These calculated values have been blurred a little, so none is exact

Compound & Case & Theory & Remark & Result \\
\hline
zinc-blende InP & N_P-V_In pair & approximate HSE06 & the host may rearrange around N_P–v_In(+5); N_P–v_In(+3) can rearrange into a lower defect; the host may rearrange around N_P–v_In(+3); N_P–v_In can rearrange into a lower defect; at or just beyond a band edge in HSE06 & transition level for +5/+3 relative to the VBM 0.53 eV \\
Hf0.5Zr0.5O2 in hafnia's polar orthorhombic form, with Hf and Zr in alternate (001) planes & C on O's site next to a vacancy of O & approximate HSE06 & - & transition level for +3/+2 relative to the VBM 2.32 eV \\
fluorite CaF2 & V_Ca-F_i pair & approximate HSE06 & the host may rearrange around v_Ca–F_i(+1) & transition level above valence band (+1/0) 1.13 eV \\
monoclinic HfO2 & Ba_Hf-W_Hf pair & approximate HSE06 & - & (-1/-2) level measured from the valence band maximum 4.08 eV \\